Estimated by a model fitted to DFT

1. CrB₄(101) (Pnnm)/NbRh₃(100) (Pm3̄m) junction: surrogate r²SCAN+rVV10 work of separation (WoS) 5.01 J m-2
2. AuSn(101̄0) (P6₃/mmc)/YMg(100) (Pm3̄m) junction: surrogate r²SCAN+rVV10 work of separation (WoS) 2.79 J m-2
3. BiFeO₃(112̄0) (R3c)/SrF₂(110) (Fm3̄m) junction: surrogate r²SCAN+rVV10 work of separation (WoS) 1.02 J m-2
4. Al(100) (Fm3̄m)/NiS(101̄1) (R3m) junction: surrogate r²SCAN+rVV10 work of separation (WoS) 2.04 J m-2
5. SrNbO₃(010) (Pnma)/Hf(0001) (P6₃/mmc) junction: surrogate r²SCAN+rVV10 work of separation (WoS) 2.8 J m-2
6. corundum-type Ga₂O₃(0001)–Ce(001) interface: surrogate r²SCAN+rVV10 (remark: this method failed a lab check: a work of adhesion's change between two substrates) interfacial cleavage energy 2.61 J m-2
7. Pb(111) (Fm3̄m)/MgSiAs₂(100) (I4̄2d) junction: surrogate r²SCAN+rVV10 (remark: this method failed a lab check: work of separation) work of separation (WoS) 0.82 J m-2
8. Im-3m Cr(100) on Pnma LaYO3(001): surrogate r²SCAN+rVV10 (remark: this method failed a lab check: work of separation) work of separation (WoS) 1.56 J m-2